Surrogate-model predictions for known or invented materials (not first-principles results):

[ML-r²SCAN with HSE06 band edges] B2Ca3N4 (Pnnm), La_Ca center, in the growth limit that most favours this defect (remark: further charges may be stable): E_form (EF at midgap) = -0.44 eV
[ML-r²SCAN+rVV10 with HSE06 band edges] Pnma Ca2Si(001) on P21/c HfO2(10-1): Ev(Ca2Si) - Ev(HfO2) = 4.50 eV
[ML-r²SCAN+rVV10] cubic GaP(100)/tetragonal Ba2ZnN2(110) (remark: this method failed a lab check): work per unit area to separate the interface into two free surfaces = 1.35 J/m^2
[ML-r²SCAN] Pd2Pt8Rh (C2/m), Pd–Pt antisite pair, charge: 0: energy required to interchange two atoms on nearby lattice sites = -0.05 eV
[ML-r²SCAN] AlBa17Ga7Ir7O47 (P1): bulk modulus = 121 GPa
[ML-r²SCAN+rVV10] chalcopyrite ZnSnSb2(110)/tetragonal ZnGa2Se4(100) (remark: this method failed a lab check): work per unit area to separate the interface into two free surfaces = 0.59 J/m^2
[ML-r²SCAN+D3] amorphous As55Se45 (remark: a learned potential made the glass): per-atom formation energy = 0.02 eV per atom
[ML-r²SCAN+rVV10] monolayer MoSSe (S side down) on Pb(100): work of adhesion W_adh for rigid separation = 0.42 J/m^2